tetragonal Zr$_{3}$GeO$_{8}$(101)/hexagonal GaN(11$\bar{2}$0) heterojunction
functional: ML-r²SCAN+rVV10 with HSE06 band edges
conduction band offset (Zr$_{3}$GeO$_{8}$ relative to GaN): 0.9 eV

Pnma CaSnO3(010) on P-3m1 Pr2O3(0001)
functional: ML-r²SCAN+rVV10 with HSE06 band edges
remark: 4f levels left out
conduction band offset (CaSnO$_{3}$ relative to Pr$_{2}$O$_{3}$): -1.7 eV

orthorhombic BaTiO$_{3}$(010)/trigonal Te(10$\bar{1}$0) heterojunction
functional: ML-r²SCAN+rVV10 with HSE06 band edges
conduction band offset (BaTiO$_{3}$ relative to Te): 0.7 eV

tetragonal AlGaAs$_{2}$(100) [zincblende (110)]/tetragonal PdS(110) heterojunction
functional: ML-r²SCAN+rVV10 with HSE06 band edges
conduction band offset (AlGaAs$_{2}$ relative to PdS): 1.3 eV

orthorhombic FeP$_{2}$(010)/orthorhombic AlGaN$_{2}$(100) [wurtzite (11-20)] heterojunction
functional: ML-r²SCAN+rVV10 with HSE06 band edges
conduction band offset (FeP$_{2}$ relative to AlGaN$_{2}$): -1.2 eV

orthorhombic BaBr$_{2}$(001)/cubic CdTe(110) heterojunction
functional: ML-r²SCAN+rVV10 with HSE06 band edges
conduction band offset (BaBr$_{2}$ relative to CdTe): 2.2 eV

monoclinic HgCdO$_{2}$(11$\bar{1}$)/SiO$_{2}$(001) [I$\bar{4}$2d] heterojunction
functional: ML-r²SCAN+rVV10 with HSE06 band edges
conduction band offset (HgCdO$_{2}$ relative to SiO$_{2}$): -3.8 eV

P42/nmc HfO2(001) on Cmcm InPO4(010)
functional: ML-r²SCAN+rVV10 with HSE06 band edges
conduction band offset (HfO$_{2}$ relative to InPO$_{4}$): 2.0 eV

orthorhombic LaOS(201)/orthorhombic ScAlN$_{2}$(010) [wurtzite (10-10)] heterojunction, coincidence cell 2
functional: ML-r²SCAN+rVV10 with HSE06 band edges
conduction band offset (LaOS relative to ScAlN$_{2}$): -1.2 eV

tetragonal Ba$_{2}$SnO$_{4}$(001)/cubic KHgF$_{3}$(100) heterojunction
functional: ML-r²SCAN+rVV10 with HSE06 band edges
conduction band offset (Ba$_{2}$SnO$_{4}$ relative to KHgF$_{3}$): 2.5 eV

cubic Gd$_{2}$Ti$_{2}$O$_{7}$(110)/rhombohedral Bi$_{2}$Te$_{2}$Se(0001) heterojunction
functional: ML-r²SCAN+rVV10 with HSE06 band edges
remark: 4f levels left out
conduction band offset (Gd$_{2}$Ti$_{2}$O$_{7}$ relative to Bi$_{2}$Te$_{2}$Se): 2.5 eV

tetragonal BaHCl(001)/orthorhombic Sr$_{3}$GeO(010) heterojunction
functional: ML-r²SCAN+rVV10 with HSE06 band edges
conduction band offset (BaHCl relative to Sr$_{3}$GeO): -0.4 eV

trigonal La$_{2}$O$_{3}$(0001)/cubic Li$_{2}$Te(110) heterojunction
functional: ML-r²SCAN+rVV10 with HSE06 band edges
conduction band offset (La$_{2}$O$_{3}$ relative to Li$_{2}$Te): 0.5 eV

monoclinic MgWO$_{4}$(110)/cubic LaAlO$_{3}$(110) heterojunction
functional: ML-r²SCAN+rVV10 with HSE06 band edges
conduction band offset (MgWO$_{4}$ relative to LaAlO$_{3}$): -0.9 eV

tetragonal InGaP$_{2}$(112) [zincblende (110)]/orthorhombic YF$_{3}$(010) heterojunction
functional: ML-r²SCAN+rVV10 with HSE06 band edges
conduction band offset (InGaP$_{2}$ relative to YF$_{3}$): -2.9 eV

Pnma MoO3(100) on P-1 HfZrO4(001) [baddeleyite (001)]
functional: ML-r²SCAN+rVV10 with HSE06 band edges
conduction band offset (MoO$_{3}$ relative to HfZrO$_{4}$): -3.7 eV

tetragonal NdOCl(001)/MoS$_{3}$(001) [P4/nmm] heterojunction
functional: ML-r²SCAN+rVV10 with HSE06 band edges
remark: 4f levels left out
conduction band offset (NdOCl relative to MoS$_{3}$): 2.9 eV

Fm-3m NaF(100) on P4/nmm ThOSe(001)
functional: ML-r²SCAN+rVV10 with HSE06 band edges
conduction band offset (NaF relative to ThOSe): 4.9 eV

tetragonal CsAuCl$_{3}$(100)/trigonal SrMg$_{2}$Bi$_{2}$(10$\bar{1}$1) heterojunction
functional: ML-r²SCAN+rVV10 with HSE06 band edges
conduction band offset (CsAuCl$_{3}$ relative to SrMg$_{2}$Bi$_{2}$): -1.3 eV

orthorhombic ZnGeN$_{2}$(100)/rhombohedral NaHoS$_{2}$(0001) heterojunction
functional: ML-r²SCAN+rVV10 with HSE06 band edges
remark: 4f levels left out
conduction band offset (ZnGeN$_{2}$ relative to NaHoS$_{2}$): -1.0 eV

tetragonal CsAgO(101)/rhombohedral Ga$_{2}$O$_{3}$(01$\bar{1}$2) heterojunction
functional: ML-r²SCAN+rVV10 with HSE06 band edges
conduction band offset (CsAgO relative to Ga$_{2}$O$_{3}$): -0.4 eV

Cmcm Ta3N5(001) on Pm-3m BaSnO3(110)
functional: ML-r²SCAN+rVV10 with HSE06 band edges
conduction band offset (Ta$_{3}$N$_{5}$ relative to BaSnO$_{3}$): 1.7 eV

hexagonal AgAlO$_{2}$(10$\bar{1}$0)/cubic Ca$_{2}$Ta$_{2}$O$_{7}$(100) heterojunction, coincidence cell 2
functional: ML-r²SCAN+rVV10 with HSE06 band edges
conduction band offset (AgAlO$_{2}$ relative to Ca$_{2}$Ta$_{2}$O$_{7}$): -1.4 eV

rhombohedral GeTe(11$\bar{2}$0)/tetragonal ZrSiO$_{4}$(110) heterojunction
functional: ML-r²SCAN+rVV10 with HSE06 band edges
conduction band offset (GeTe relative to ZrSiO$_{4}$): -1.1 eV

orthorhombic PtO$_{2}$(110)/cubic LaAlO$_{3}$(110) heterojunction
functional: ML-r²SCAN+rVV10 with HSE06 band edges
conduction band offset (PtO$_{2}$ relative to LaAlO$_{3}$): -1.9 eV

rhombohedral Cs$_{2}$O(0001)/cubic ZnSe(110) heterojunction
functional: ML-r²SCAN+rVV10 with HSE06 band edges
conduction band offset (Cs$_{2}$O relative to ZnSe): 1.9 eV

rhombohedral CaMgC$_{2}$O$_{6}$(10$\bar{1}$4)/rhombohedral Al$_{2}$O$_{3}$(01$\bar{1}$2) heterojunction
functional: ML-r²SCAN+rVV10 with HSE06 band edges
conduction band offset (CaMgC$_{2}$O$_{6}$ relative to Al$_{2}$O$_{3}$): -1.4 eV

P3121 Se(10-10) on Pmn21 Cu3PSe4(010)
functional: ML-r²SCAN+rVV10 with HSE06 band edges
conduction band offset (Se relative to Cu$_{3}$PSe$_{4}$): 0.1 eV

orthorhombic SrY$_{2}$O$_{4}$(001)/rhombohedral KBiS$_{2}$(10$\bar{1}$4) heterojunction
functional: ML-r²SCAN+rVV10 with HSE06 band edges
conduction band offset (SrY$_{2}$O$_{4}$ relative to KBiS$_{2}$): 2.2 eV

orthorhombic La$_{4}$O$_{4}$Se$_{3}$(100)/cubic KMgF$_{3}$(100) heterojunction
functional: ML-r²SCAN+rVV10 with HSE06 band edges
conduction band offset (La$_{4}$O$_{4}$Se$_{3}$ relative to KMgF$_{3}$): -3.1 eV

rhombohedral RbLaSe$_{2}$(10$\bar{1}$4)/hexagonal WSe$_{2}$(0001) heterojunction
functional: ML-r²SCAN+rVV10 with HSE06 band edges
conduction band offset (RbLaSe$_{2}$ relative to WSe$_{2}$): 1.4 eV

rhombohedral RbHoSe$_{2}$(0001)/orthorhombic Sr$_{3}$P$_{4}$(110) heterojunction
functional: ML-r²SCAN+rVV10 with HSE06 band edges
remark: 4f levels left out
conduction band offset (RbHoSe$_{2}$ relative to Sr$_{3}$P$_{4}$): 0.8 eV